Machine-learning estimates for known or invented materials (not calculations):

The (100) surface plane of Mg-Ag-Sn compound Mg₃Ag₄Sn (P4/mmm) was studied in an ML model of the study of adsorption in HSE06 (starting from r2SCAN's structures), where its E_ads(S) from HSE06 equals -1.44 eV.
Within ML-r2SCAN+rVV10, non-crystalline Al₂O₃-MgO-HfO₂ (molar ratio 47.1:41.2:11.8) (remark: a learned potential made the glass) is found to have a volumetric mass density of 3.79 g cm⁻³.
cubic NdZn(110) on a SbF₃(100) [Pnma] substrate, coincidence cell 2 was studied in ML-r2SCAN+rVV10 with HSE06 band edges (remark: this method failed a lab check; 4f levels left out), where its Schottky barrier height for electrons equals 1.68 eV.
Within ML-r²SCAN, Mg₂SiO₄ (Imm2) (evaluated at temperature T = 300 K) is found to have an isotopically pure lattice thermal conductivity of 15.1 W m-1 K-1.
BeSiN2 (Imma) was studied in ML-r²SCAN (remark: without LO-TO splitting), where its highest optical phonon frequency at Γ equals 1002 cm⁻¹.
Li2ZrSe2S (Immm) was studied in ML-r²SCAN, where its effective hole mass equals 0.44 m_0.
Within ML-r²SCAN, the La-Mg-Pt-Zn compound LaMgPt₂Zn₂ (P3̄m1) is found to have a formation enthalpy of -0.84 eV/atom.
Within ML-r2SCAN+rVV10, CaCs₂H₂Cl₂ (I4/mmm) is found to have a predicted band gap E_g of 4.01 eV.
The (110) surface of Ta2GeB3 (Cmcm) was studied in ML-GGA-PBEsol, where its surface energy σ equals 2.13 J/m2.
Pu₂H₃Cl (P3̄m1) was studied in ML-HSE, where its predicted band gap E_g equals 0.17 eV.
Within ML-r²SCAN, HfB (Pnma) (remark: without LO-TO splitting) is found to have a highest optical phonon frequency at Γ of 650 cm⁻¹.
Within ML-r2SCAN+U and HSE06, PuMnLaNaO₆ (P2₁) is found to have a static dielectric constant of 21.5.